Task: estimate the ML-r²SCAN+rVV10 result for I-43d Th3Sb4(110) on R-3c Ga2O3(01-12) (remark: this method failed a lab check).
Answer: work of separation 1.64 J/m²

Q: What does an ML model of a dielectric-dependent hybrid with spin–orbit coupling give for the KTa0.25Nb0.75O3/YLuO3 heterojunction, pseudomorphic on LaAl0.25Sc0.75O3(001) (remark: this method failed a lab check)?
A: The hole barrier from the first layer into the second is -0.24 eV.

Task: estimate the ML model of a dielectric-dependent hybrid with spin–orbit coupling result for the PbSnO3/Ba0.5Pb0.5HfO3 heterojunction, pseudomorphic on SrZr0.25Ti0.75O3(001) (remark: this method failed a lab check).
Answer: hole barrier from the first layer into the second -0.05 eV

Q: What does an ML model of the study of a defect (r²SCAN+rVV10, against HSE06's band edges) give for Mg_Na in orthorhombic Na2PdSSe in Cmc21 (remark: further charges may be stable)?
A: The defect's formation energy in mid-gap, under the growth that favours it is 0.89 eV.

Q: What does ML-r2SCAN give for a-(Y2O3)0.408(TiO2)0.462(Na2O)0.131 (remark: a learned potential made the glass)?
A: The static dielectric constant is 18.4.

Task: estimate the ML-r2SCAN result for orthorhombic CoSiTi in Amm2.
Answer: plasma frequency 1.68 eV

Q: What does ML-r2SCAN give for tetragonal CuNbZr in P4/nmm?
A: The shear modulus is 46.7 GPa.

Task: estimate the ML-r2SCAN result for K2BaNa2SrCe2S8 in P2/m.
Answer: formation energy -1.95 eV/atom

Q: What does ML-r²SCAN with HSE06 band edges give for Si_Ga in triclinic GaLu5S9 in P-1 (remark: further charges may be stable)?
A: The transition level above valence band (+1/0) is 2.73 eV.

Task: estimate the ML-r²SCAN with HSE06 band edges result for Pd_Ge in triclinic ordered Ge0.3125Si0.6875 in P1 (at the defect's most favorable μ limit) (remark: further charges may be stable).
Answer: formation energy with Fermi level in mid gap 2.29 eV

Task: estimate the ML-r²SCAN+rVV10 with HSE06 band edges result for the HfO2(210) (polar orthorhombic hafnia type)/Al3Sc(111) interface.
Answer: electron barrier 1.99 eV

Q: What does ML-r2SCAN give for CuZn deposited on GaAs(110)?
A: The interface energy is 1.04 J/m².

Q: What does ML-r²SCAN with HSE06 band edges give for N_O in orthorhombic Al2Na2O10Si3 in Fdd2 (at the defect's most favorable μ limit) (remark: further charges may be stable)?
A: The formation energy with Fermi level in mid gap is 2.14 eV.

Task: estimate the ML-r2SCAN result for V_Pt^0 in monoclinic B2CaIn2Pt3Si in C2/m (in the platinum-rich limit).
Answer: formation energy 2.36 eV

Q: What does ML-r²SCAN+rVV10 give for InPdGe in F-43m?
A: The formation energy is -0.31 eV/atom.

Q: What does ML-HSE06 give for V_Nd in orthorhombic Nd2S5U in Pnma (remark: further charges may be stable; 4f levels left out)?
A: The transition level above valence band (0/-1) is 0.39 eV.

Task: estimate the ML model of a dielectric-dependent hybrid with spin–orbit coupling result for Ca0.5Pb0.5SnO3/NaNbO3 on NaTaO3(001) (remark: this method failed a lab check).
Answer: hole barrier from the first layer into the second 1.08 eV

Task: estimate the ML-r²SCAN+rVV10 result for Pm-3m SrTiO3(110) on P312 SrGeTeO6(11-20), fit 2 (remark: this method failed a lab check).
Answer: work of separation 1.80 J/m²

Q: What does ML-r2SCAN give for Zr5Ga4 in I4/mmm?
A: The plasma frequency is 2.64 eV.

Q: What does ML-r2SCAN give for V_O^0 in orthorhombic ErKO6Ti2 in Pmn21 (in the oxygen-rich limit)?
A: The formation energy is 5.48 eV.

Q: What does ML-r²SCAN+rVV10 give for TiNb3Se8S2 in Pm?
A: The formation energy is -1.00 eV/atom.

Q: What does ML-HSE06 give for Ge on As's site in Ca3Cu2Zn2As4 in P-3m1 (remark: further charges may be stable)?
A: The transition level above valence band (0/-1) is 0.00 eV.

Q: What does ML-r²SCAN+rVV10 give for the (10-11) surface of AuTiS2 in R-3m?
A: The work function is 5.02 eV.

Task: estimate the ML-HSE06 result for LuHf2ZrN5 in Cmc21.
Answer: estimated band gap 1.02 eV

Q: What does ML-HSE06 give for Ti4AlV4Ga3O16 in Imma?
A: The electronic permittivity is 5.36.

Q: What does ML-HSE06 with spin–orbit coupling give for the In0.4375Al0.5625As/In0.5625Al0.4375As0.25P0.75 heterojunction, pseudomorphic on GaSb(001) (remark: this method failed a lab check)?
A: The hole barrier from the first layer into the second is 0.11 eV.

Q: What does ML-HSE06 with spin–orbit coupling give for the Al0.4375Ga0.5625As/In0.8125Al0.0625Ga0.125As0.5P0.5 heterojunction, pseudomorphic on Zn0.625Cd0.375Se(001) (remark: this method failed a lab check)?
A: The electron barrier from the first layer into the second is -0.56 eV.

Q: What does ML-r2SCAN give for a (0001)-oriented surface of hexagonal BBa3C3N3 in P63/m?
A: The surface energy is 0.46 J/m2.

Q: What does ML-r²SCAN+U give for orthorhombic Fe7K4Mn15O28 in Pccn?
A: The static dielectric constant is 13.8.

Task: estimate the ML-HSE06 result for monoclinic B2O5Pb in P21/c.
Answer: estimated band gap 2.38 eV

Q: What does ML-r²SCAN+U+rVV10 give for monoclinic Cl6K3Ti in C2/c?
A: The estimated band gap is 1.82 eV.

Q: What does ML-r2SCAN give for monoclinic AuTe4V in P2/m?
A: The formation energy is -0.25 eV/atom.